Estimates, from a fitted model

# ML-estimated Debye characteristic temperature [kelvins]; ML-estimated atomic volume [Å³]; ML-estimated room-temperature thermal conductivity [W/(m K)]; ML-estimated bulk modulus [gigapascals]; ML-estimated melting temperature [kelvins]
LaNi2P0.9Ge1.1: 366, 16.4, 19, 122, 1600
cerium titanium oxide CeTiO₄: 480, 12.3, 5.4, 190, 2100
intermetallic GdMgPb: 203, 27, 3.2, 52, 1400
Ti2ZrPt6 (Fm-3m): 281, 15.8, 12, 218, 2000
KLuTe₂O₈: 332, 13.8, 3.1, 86, 1500
intermetallic AlNi₂W (Fm3̄m): 295, 12.7, 17, 208, 1800
intermetallic CdBi₃: 99.4, 30, 7.7, 40.4, 460
HoSiAg: 337, 19.5, 2.5, 99, 1800